MgAu2Cu [Cmcm] / ML-DFT-r2SCAN / Poisson ratio: 0.373